Surrogate-model predictions

Task: estimate the estimated r²SCAN+rVV10 result for a C15 YRh2(100)/cubic Cs2TeBr6(100) junction (remark: this method failed a lab check: work of separation).
Answer: work of separation 0.6 J/m²

Q: What does estimated r²SCAN+rVV10 give for a monoclinic TiO(201)/cubic NaCl(100) junction (remark: this method failed a lab check: work of separation)?
A: The work of separation is 0.7 J/m².

Task: estimate the estimated r²SCAN+rVV10 result for a tetragonal MgF2(100)/cubic KMgF3(100) junction.
Answer: work of separation 0.5 J/m²

Task: estimate the estimated r²SCAN+rVV10 result for a hexagonal NbN(10-10)/perovskite Ti3AlC(100) junction.
Answer: work of separation 4.4 J/m²